# Machine-learning estimates for known or invented materials (not first-principles results)

crystal  functional  remark  hole barrier from the first layer into the second [eV]
PbZr0.5Ti0.5O3/BaSnO3 on Ba0.5Pb0.5Hf0.5Ti0.5O3(001)  an ML model of a dielectric-dependent hybrid + SOC  this method failed a lab check  1.46
AgNbO3/K0.5Ag0.5Ta0.5Sb0.5O3 interface (substrate: SrZr0.25Ti0.75O3(001))  an ML model of a dielectric-dependent hybrid + SOC  this method failed a lab check  0.91
β-AlxIn1−xGaO3 (x = 0.75)/β-Al0.5In0.25Ga1.25O3 interface (substrate: β-Al0.75Ga1.25O3(010))  an ML model of a dielectric-dependent hybrid + SOC  this method failed a lab check  -0.08
CaZrO3/SrZrxSn1−xO3 (x = 0.25) interface (substrate: SrTiO3(001))  an ML model of a dielectric-dependent hybrid + SOC  this method failed a lab check  0.32
β-Al1.5In0.5O3/β-In0.5Ga1.5O3 on β-Ga2O3(−201)  an ML model of a dielectric-dependent hybrid + SOC  this method failed a lab check  -0.40
AgTaO3/SrSnxTi1−xO3 (x = 0.5) interface (substrate: SrTiO3(001))  an ML model of a dielectric-dependent hybrid + SOC  this method failed a lab check  1.01
β-AlGaO3/β-Ga2O3 interface (substrate: β-In0.25Ga1.75O3(010))  an ML model of a dielectric-dependent hybrid + SOC  this method failed a lab check  -0.01
β-AlGaO3/β-AlxIn1−xGaO3 (x = 0.75) interface (substrate: β-In0.5Ga1.5O3(−201))  an ML model of a dielectric-dependent hybrid + SOC  this method failed a lab check  -0.13